Estimates, from a fitted model

# ML-estimated second-order elastic constant C11 [GPa]; ML-estimated modulus of rigidity [gigapascals]; ML-estimated volume per atom [Å^3]
Ta2Fe, 342 90 15.63
Zr-Mo compound ZrMo₁₂, 408 110 15.97
Nd-Sm compound Nd₀.₂₅Sm₀.₇₅, 59 18.8 33.2
lithium platinum bromide Li₂PtBr₆, 31.1 8.7 25.2
Cu-Pd compound Cu₀.₆₇Pd₀.₃₃, 194 46.3 12.80
HoVBi2O7, 142 36.6 14.78
Cs2SF6, 19.1 6.0 20.2
Al0.8Co6.32Rh0.528W0.352, 247 82 11.78